Values estimated by a neural network for real and hypothetical materials (not simulated directly).

Task: estimate the ML-r²SCAN+rVV10 with HSE06 band edges result for Te-site F (FTe) in BiSiTe₃ in R-3 (remark: further charges may be stable).
Answer: acceptor level (0/−) below Ec 0.32 eV

Q: What does ML-r²SCAN with HSE06 band edges give for Gd-site B (BGd) in Cs₃Gd(PO₄)₂ in P2₁ (remark: further charges may be stable)?
A: The acceptor level (0/−) below Ec is 1.24 eV.

Q: What does ML-DD-RSH-CAM give for N on O's site in Li2CaGeO4 in I-42m (remark: further charges may be stable)?
A: The acceptor level (0/−) below Ec is 3.88 eV.

Task: estimate the ML-DD-RSH-CAM result for Si-site Al (AlSi) in Cd₂Si₂AsP₃ in C2 (remark: further charges may be stable).
Answer: acceptor level (0/−) below Ec 1.92 eV

Q: What does ML-DFT-HSE06 give for N-site C (CN) in Mg₂GaSbN₄ in Pmn2₁ (remark: further charges may be stable)?
A: The acceptor level (0/−) below Ec is 0.81 eV.

Q: What does ML-DFT-HSE06 give for Te-site As (AsTe) in ScSiTe₃ in P-31m (remark: further charges may be stable)?
A: The acceptor level (0/−) below Ec is 0.94 eV.

Task: estimate the ML-DFT-HSE06 result for Cd-site Ca (CaCd) in Cu₂CdSiTeSe₃ in Cm (remark: further charges may be stable).
Answer: acceptor level (0/−) below Ec 0.01 eV

Q: What does ML-r²SCAN with HSE06 band edges give for O-site F (FO) in SrCaO₂ in I4₁/amd (remark: further charges may be stable)?
A: The acceptor level (0/−) below Ec is 0.01 eV.

Task: estimate the ML-DFT-HSE06 result for N on O's site in Ca3MgO4 in Cmmm (remark: further charges may be stable).
Answer: acceptor level (0/−) below Ec 3.23 eV

Task: estimate the ML-r²SCAN with HSE06 band edges result for S on P's site in BeP2 in C2/c (remark: further charges may be stable).
Answer: acceptor level (0/−) below Ec 0.12 eV

Q: What does ML-r²SCAN with HSE06 band edges give for S-site As (AsS) in calcium thiocyanate (Ca(SCN)₂) in C2/c (remark: further charges may be stable)?
A: The acceptor level (0/−) below Ec is 2.48 eV.

Q: What does ML-r²SCAN with HSE06 band edges give for Y vacancy in Gd3Y3MoO12 in Cm (remark: further charges may be stable)?
A: The acceptor level (0/−) below Ec is 2.16 eV.

Task: estimate the ML-DFT-HSE06 result for Co on Cd's site in CdHgSi2P4 in I-4 (remark: further charges may be stable).
Answer: acceptor level (0/−) below Ec 0.60 eV

Task: estimate the ML-DFT-HSE06 result for a Ge-on-P antisite defect (GeP) in magnesium germanium phosphide (MgGeP₂) in I-42d (remark: further charges may be stable).
Answer: acceptor level (0/−) below Ec 1.03 eV

Q: What does ML-r²SCAN with HSE06 band edges give for O-site N (NO) in MgAl₂Te₂H₂O₉ in P2₁ (remark: further charges may be stable)?
A: The acceptor level (0/−) below Ec is 3.16 eV.

Q: What does ML-DFT-HSE06 give for O-site Zr (ZrO) in YbNdCuO₄ in P2₁2₁2₁ (remark: further charges may be stable; 4f levels left out)?
A: The acceptor level (0/−) below Ec is 0.75 eV.